Ti2Br3Cl3 (Pm) / ML-r2SCAN+U+rVV10 / estimated band gap 1.62 eV
a-Ge9Se33Te58 / ML-r2SCAN+rVV10 (remark: a learned potential made the glass) / material density 5.19 g/cc
RbTaV2O8 (Pnma) / ML-r2SCAN meta-GGA / effective mass of a hole (m*h) 7.4 m₀
Pd3Sr on Al2O3 / ML-r2SCAN meta-GGA (remark: a learned potential made the glass; this method failed a lab check) / effective metal work function 3.90 eV
β-In0.25Ga1.75O3/β-AlIn0.25Ga0.75O3 heterostructure, coherently strained to (010)-oriented β-Al0.5Ga1.5O3 / an ML model of a dielectric-dependent hybrid with spin–orbit coupling (remark: this method failed a lab check) / band offset VBM(β-In0.25Ga1.75O3) − VBM(β-AlIn0.25Ga0.75O3) 0.06 eV
BaZrO3/PbSnO3 heterostructure, coherently strained to (001)-oriented NaSbO3 / an ML model of a dielectric-dependent hybrid with spin–orbit coupling (remark: this method failed a lab check) / band offset VBM(BaZrO3) − VBM(PbSnO3) -0.76 eV
crystalline PdRe on amorphous HfSiO4 / ML-r2SCAN meta-GGA (remark: a learned potential made the glass; this method failed a lab check) / effective metal work function 4.84 eV
crystalline TaC on HfO2 / ML-r2SCAN meta-GGA (remark: a learned potential made the glass; this method failed a lab check) / effective metal work function 3.88 eV
Pd5Ge5Ba2 (C2/m) / ML-r2SCAN meta-GGA / unscreened plasma frequency 3.72 eV
NaPaN2 (R-3m) / ML-HSE06 hybrid DFT / estimated band gap 3.30 eV
SrLaMg6 (Amm2) / ML-DFT (PBEsol) / estimated band gap 0.00 eV
Ca13Fe67Ga12Nb8 metallic glass / ML-r2SCAN meta-GGA (remark: a learned potential made the glass) / material density 6.26 g/cc
La3Fe4Ge4 (Immm), Ge and Fe on each other's sites, charge: 0 / ML-r2SCAN meta-GGA / formation energy of a close antisite pair 1.17 eV
In2(TeO3)3 (Pnma) / ML-r2SCAN meta-GGA / B0 56 GPa
Tc(10-10) contact to NaScO2(10-14) / ML-r2SCAN+rVV10 with HSE06 band edges (remark: this method failed a lab check) / electron injection barrier 2.05 eV
Cu(111)/ThO2(110) (fluorite type) / ML-r2SCAN+rVV10 (remark: this method failed a lab check) / work of separation (WoS) 0.94 J m-2
bilayer ThSe2I2 / ML-r2SCAN+rVV10 (remark: this method failed a lab check) / interlayer separation energy 0.209 J m-2
LuTe3 homobilayer / ML-r2SCAN+rVV10 (remark: this method failed a lab check) / interlayer separation energy 0.391 J m-2
Cr2AlC(0001) contact to InTaO4(010) / ML-r2SCAN+rVV10 with HSE06 band edges (remark: this method failed a lab check) / electron injection barrier 1.25 eV
Y3V3ZnH3O14 (I-4) / ML-r2SCAN and HSE06 / static dielectric constant ε0 13.5
KSb (P21/c), point defect Te_Sb / ML-HSE06 hybrid DFT (remark: further charges may be stable) / ε(+1/0) − Ev 0.66 eV
ZrSeF2 (P4/nmm) / ML-r2SCAN+U and HSE06 / static dielectric constant ε0 17.3
Sr2TaN3 (C2/c), point defect Vac_N / ML-DD-RSH-CAM (remark: further charges may be stable) / ε(+1/0) − Ev 3.03 eV
LiSrTaTcO6 (Cmmm) / ML-r2SCAN meta-GGA / estimated band gap 1.25 eV
K4Rb2Cu4SnTe7 (C2221), (710) surface plane / ML-r2SCAN meta-GGA / surface energy σ 0.21 J m-2
ZnCoGe4 (Cmmm), (111) surface plane / ML-r2SCAN meta-GGA / vacuum work function 4.43 eV
ZnTiTa2O8 (Cmc21) / ML-r2SCAN meta-GGA / effective mass of a hole (m*h) 2.61 m₀
NbMo16O44 (P1) / ML-r2SCAN+U / formation energy per atom -1.99 eV per atom
NaDyPd6O8 (Pm-3) / ML-r2SCAN meta-GGA / intrinsic resistivity at 300 K 26.4 μΩ-cm
Lu2Ti2O7 (C2/c), (310) surface plane / ML-r2SCAN+U+rVV10 / surface energy σ 1.36 J m-2
Re3Ru2OsSi9 (P-62m) / ML-r2SCAN meta-GGA / shear modulus G 139 GPa
Mg9BeGe3S16 (Cmcm) / ML-r2SCAN meta-GGA / electron band mass 0.60 m₀